Machine-learning estimates, not calculations

With estimated r²SCAN+rVV10, we obtain for hexagonal PtSb(10-10)/hexagonal Hf3Al3C5(0001) a work per unit area to separate the interface into two free surfaces of 2.3 J m-2. Calculations on CuAu(101)/Nb2O5(100) with estimated r²SCAN+rVV10 (remark: this method failed a lab check: a work of adhesion's change between two substrates) yield a reversible work per unit area to separate the interface into two free surfaces of 0.9 J m-2.